Output of a DFT surrogate (not first-principles results):

When In2Y3NaTe6 in C2/m, no. 12 is calculated with ML-r²SCAN, the incompressibility is 32.2 GPa.
We ran ML-r2SCAN+rVV10 on PdY2Te(11-20) surface in R3m, no. 160 and found that its electron work function is 3.31 eV.
When amorphous Si0.58La0.42Ox is calculated with ML-HSE (remark: a learned potential made the glass), the predicted band gap E_g including band-tail states is 5.78 eV.
We ran ML-r2SCAN with HSE06 band edges on InGaAs2(001) contacted by CaGe2 (remark: this method failed a lab check) and found that its electron barrier height is -0.40 eV.
We ran ML-r2SCAN and HSE06 on Hg3Zn3P4O16 in C2/m, no. 12 and found that its total (electronic + ionic) dielectric constant is 10.6.
We ran ML-r²SCAN on Tm3B5O12 in Pmna, no. 53 and found that its ε_∞ (r2SCAN) is 3.42.
We ran ML-r2SCAN+rVV10 on MoRb5N5 in C2/m, no. 12 and found that its isotope-pure κ_ph at T = 300 K, averaged over directions (BTE, r2SCAN) is 1.13 W/m·K.
We ran ML-r²SCAN on BiIrTi6 in Pm-3, no. 200 and found that its plasma energy is 2.23 eV.
We ran ML-r²SCAN on the (10-1) surface of Sr5As2S2 in P21/c and found that its ionisation energy is 3.28 eV.
When BaSiP2(100) surface in P21/c, no. 14 (from the bulk band edges) is calculated with ML-r²SCAN, the ionisation energy is 3.49 eV.
When the Sc3Os–a-Al2O3 interface is calculated with ML-r²SCAN (remark: a learned potential made the glass; this method failed a lab check), the eWF is 3.41 eV.
When CdTe(110) contacted by Zr2Pd is calculated with ML-r2SCAN with HSE06 band edges (remark: this method failed a lab check), the electron barrier height is -0.09 eV.
We ran ML-r²SCAN on Al2GaTlAs4(310) surface in I-42m, no. 121 and found that its ΔE_F* (r2SCAN) is -1.09 eV.
We ran ML-r2SCAN+rVV10 on the (11-2) surface of Sc2MgHfSe6 in P21/c and found that its ionisation energy is 6.01 eV.
We ran ML-r²SCAN on GaFeNi(001) surface in Pnma, no. 62 and found that its surface energy is 1.81 J m-2.
We ran ML-r²SCAN on amorphous Mo55Mg45 oxide (remark: a learned potential made the glass) and found that its predicted band gap E_g including band-tail states is 2.98 eV.
We ran ML-r²SCAN on Y5AgPdPt3 in Pm and found that its shear modulus is 30.3 GPa.
We ran ML-r²SCAN on neutral V_N in Ti3B2N2 in R-3m, no. 166 (N-rich limit) and found that its defect formation enthalpy ΔH_f is 3.29 eV.
We ran an ML model of the study of adsorption in HSE06+D4 (starting from r2SCAN's structures) on Zn2MgO3(010) surface in Cc, no. 9 and found that its CO adsorption energy (HSE06+D4) is -0.75 eV.
We ran ML-r²SCAN on AgCo2Sr3KSb3 in Cmcm, no. 63 and found that its incompressibility is 36.0 GPa.
We ran ML-r²SCAN on Au4Pd3Zr in Immm, no. 71 and found that its predicted E_gap is 0.00 eV.
We ran ML-r²SCAN on Ti6IrP2 in P-62m and found that its formation energy from the elements is -0.96 eV/atom.
When CoMnSi3(001) surface in Pbcn, no. 60 is calculated with ML-r²SCAN, the surface energy is 2.08 J m-2.
When H_i in W2SeS3 in Pm, no. 6 is calculated with ML-HSE (remark: further charges may be stable), the (+1/0) level relative to the valence band maximum is 1.15 eV.